tetragonal AuCl₃Y₄ (space group I4/mmm) | ML-r²SCAN+rVV10 | shear modulus μ: 31.3 GPa
Mo(110) on B-ended ReB2(0001) (rhenium diboride structure) | ML-r²SCAN+rVV10 (remark: this method failed a lab check) | W_sep: 4.77 J m-2
trigonal Ca₅Nb₄O₁₅ (space group P3̄m1) | ML-DFT (r2SCAN) | hole effective mass: 3.24 m_0
amorphous ZrO₂/Mn₃Ba interface | ML-DFT (r2SCAN) (remark: a learned potential made the glass; this method failed a lab check) | effective work function of the metal on the dielectric: 3.55 eV